Estimates for ideal, clean interfaces

ML-predicted r2SCAN+rVV10 predicts that a film of Nb3B2 (100) on β-Co (111) has a work per unit area to separate the interface into two free surfaces of 4.62 J/m2. ML-predicted r2SCAN+rVV10 gives P63/mmc Cd(0001) on C2/m NbTe2(10-1) a work per unit area to separate the interface into two free surfaces of 0.47 J/m2. ML-predicted r2SCAN+rVV10 predicts that a film of Zr5Al3C (10-10) on YPd3 (100) has a work per unit area to separate the interface into two free surfaces of 4.29 J/m2. ML-predicted r2SCAN+rVV10 predicts that a film of YMg (110) on LaGa2 (0001) has a work per unit area to separate the interface into two free surfaces of 2.58 J/m2. ML-predicted r2SCAN+rVV10 predicts that a film of ScB12 (110) on Te (10-10) (remark: this method failed a lab check: work of separation) has a work per unit area to separate the interface into two free surfaces of 1.77 J/m2. ML-predicted r2SCAN+rVV10 gives a film of BaPd (010) on PdHg (110) a work per unit area to separate the interface into two free surfaces of 1.39 J/m2. ML-predicted r2SCAN+rVV10 predicts that a film of CuAu (110) on LuRh2 (111) has a work per unit area to separate the interface into two free surfaces of 3.42 J/m2. ML-predicted r2SCAN+rVV10 gives Zr(0001) on YF3(111) (β-YF3 structure) (remark: this method failed a lab check: a work of adhesion's change between two substrates) a reversible work per unit area to separate the interface into two free surfaces of 1.29 J/m2. ML-predicted r2SCAN+rVV10 predicts that C2/m Pt3Si(10-1) on P6/mmm LaCu2(10-11) has a work per unit area to separate the interface into two free surfaces of 3.32 J/m2. ML-predicted r2SCAN+rVV10 predicts that a film of TaGe2 (0001) on Nb2O5 (100) (remark: this method failed a lab check: work of separation) has a work per unit area to separate the interface into two free surfaces of 1.51 J/m2. ML-predicted r2SCAN+rVV10 predicts that Fd-3m LaRu2(110) on Im-3m Mo(110) has a work per unit area to separate the interface into two free surfaces of 4.51 J/m2. ML-predicted r2SCAN+rVV10 predicts that a film of GdNbO4 (110) on KO (110) has a work per unit area to separate the interface into two free surfaces of 1.34 J/m2.